formula  space group  theory  phonon free energy Fph(600 K) [meV/atom]
triclinic AlC₄O₄F₆  #2  ML-r2SCAN+rVV10  12
monoclinic Y₃VO₅(OH)₃  #11  ML-r2SCAN+U  18
hexagonal Zr₃ZnCu₁₂Si₄  #168  ML-r²SCAN  -134
Y2O2IBr  P4mm  ML-r²SCAN  -128
LiAgHPO3  C2  ML-r2SCAN+rVV10  -7
tetragonal LiAlSnSiN₄  #82  ML-r²SCAN  14
orthorhombic Sc₃CsN  #63  ML-r²SCAN  -140
rhombohedral ZnGaAsS  #160  ML-r²SCAN  -138
CeB2O4F  Pbca  ML-r2SCAN+U  -3
trigonal Nb₉Bi₃N₂  #164  ML-r²SCAN  -142
Gd₃Al₅O₁₂ garnet  -  ML-r²SCAN  -14
monoclinic BaAgYTe₃  #11  ML-r2SCAN+rVV10  -240